Estimates, from a fitted model

For each compound: ML-estimated thermal conductivity κ [W/mK]; ML-estimated mean atomic volume [Å³]
InAsO₄ (indium(III) arsenate) = 10.6, 12.81
AgSn intermetallic (space group No. 225) = 58, 22.2
Rb5Cd2Br9 = 0.70, 36.9
rubidium holmium titanium oxide RbHoTi₂O₆ = 2.03, 12.40
Tl₅Ga₂S₄F₉ = 0.77, 19.69
erbium hafnium oxide Er₀.₁Hf₀.₉O₁.₉₂₆ = 3.22, 11.65
ordered BaSe₀.₄Te₀.₆ = 3.13, 39.6
Cd₂Sn intermetallic = 37.8, 25.5
SiAg8Se6 = 0.247, 21.9
zinc magnesium selenide Zn₀.₇Mg₀.₃Se = 4.23, 23.6
RbY(WO₄)₂ = 2.81, 13.50
MnV4Ga2Sb2O18 = 2.96, 12.87
scandium tin oxide Sc₄Sn₃O₁₂ = 4.23, 11.47
Ag₃TaS₃.₉₅Se₀.₀₅ = 0.83, 25.0
SrFPbBiSe₃ = 0.67, 26.2
sodium cadmium selenide Na₆CdSe₄ = 1.84, 26.0